Estimates, from a fitted model

ML-estimated transverse sound velocity [mm/μs]:
Gd2SiS5: 2.5
O4 Y2 Zn1: 3.4
Mo₀.₀₁W₀.₉₉O₃: 3.6
Si1 Te3 V1: 1.8
Ba1 Er1 Ni2 Sb2: 2.1
B3 In1 Mn1 Ni1: 3.8
Co1 F1 O1: 3.2
Ni₄Sb₇.₆₈Sn₄.₃₂: 2.3
As2 Ge3 Pd1: 2.4
Sr3Cr2(GeO4)3: 3.5
Co₀.₆Ir₀.₄: 3.0
Al2 Be1 Te4: 2.2
Al1 As2: 3.0
La2C2.1175Ti0.9075: 2.8